Machine-learning estimates, not calculations

| Crystal | Case | Theory | Remark | Result |
|---|---|---|---|---|
| monoclinic HfO2 | defect pair of Li in an interstitial position and N in an interstitial position (Li_i–N_i) | ML-HSE06 | shallow levels aren't counted | transition level above valence band (+2/0) 2.24 eV |
| sinoite (N2OSi2) | defect pair of Be in an interstitial position and Li in an interstitial position (Be_i–Li_i) | surrogate HSE06 | shallow levels aren't counted | transition level above valence band (+3/+1) 2.72 eV |
| zinc-blende CSi | defect pair of a Cl dopant on a C site and a Pt dopant on a C site (Cl_C–Pt_C) | ML-estimated HSE06 | shallow levels aren't counted | transition level above valence band (+4/+3) 0.05 eV |
| rutile (O2Ti) | defect pair of a Ba dopant on a Ti site and a Li dopant on a Ti site (Ba_Ti–Li_Ti) | ML-predicted HSE06 | shallow levels aren't counted | transition level above valence band (-3/-5) 1.46 eV |